ML estimates for known or invented materials (not first-principles results):

compound, space group, system, functional, v_median of heat-carrying phonons [km/s]
MgCaBaP2, Cmc21, at 300 K, ML-r2SCAN+rVV10, 2.61
MgCs2F4, "I4/mmm, no. 139", at 300 kelvin, ML-r2SCAN, 1.98
V3AcGaO8, "P3m1, no. 156", at 300 kelvin, ML-r2SCAN, 2.95
TiTa4O12, "P-1, no. 2", at 300 kelvin, ML-r2SCAN+rVV10, 2.78
Mg3As2O8, "P-1, no. 2", at 300 kelvin, ML-r2SCAN, 3.40
In3CrSnSe8, "R3m, no. 160", at 300 kelvin, ML-r2SCAN, 1.94
Ni3Al5TiYO14, "P-1, no. 2", at 300 kelvin, ML-r2SCAN, 4.30
Mn3FeF16, P21/m, at 300 K, ML-r2SCAN+U, 2.36
C14H12Zn3N2O12, "P-1, no. 2", at 300 kelvin, ML-r2SCAN+rVV10, 2.70
Mo3HgSe6, "P-3m1, no. 164", at 300 kelvin, ML-r2SCAN+rVV10, 2.31
Ba3ZnPdO6, R-3c, at 300 K, ML-r2SCAN, 2.53
TbSO3Cl, "Pnma, no. 62", at 300 kelvin, ML-r2SCAN, 2.30
ordered NaInSe1.5S0.5, "R-3m, no. 166", at 300 kelvin, ML-r2SCAN+rVV10, 2.09
GdCs3Cl6, "R-3c, no. 167", at 300 kelvin, ML-r2SCAN+U+rVV10, 1.36
NiAuAl2Te4, I-4, at 300 K, ML-r2SCAN+rVV10, 1.51
PdCaSr3O6, "R-3c, no. 167", at 300 kelvin, ML-r2SCAN, 3.14
CuCa2F6, "P-1, no. 2", at 300 kelvin, ML-r2SCAN, 2.85
Ni3SF5, "Pnn2, no. 34", at 300 kelvin, ML-r2SCAN+U, 2.58
V2BiFeO6, Fm-3m, at 300 K, ML-r2SCAN+U, 2.90
Hf3V5O18, P21/m, at 300 K, ML-r2SCAN+U, 2.45
SnAuNd3S7, "Pm, no. 6", at 300 kelvin, ML-r2SCAN, 1.91
Au9Bi2Sn4Na6K3, "R-3m, no. 166", at 300 kelvin, ML-r2SCAN+rVV10, 1.27
Ag3Mn2LiF10, "C2/c, no. 15", at 300 kelvin, ML-r2SCAN+U, 1.65
Ca3Mn2Si4I14, C2/c, at 300 K, ML-r2SCAN+U, 1.24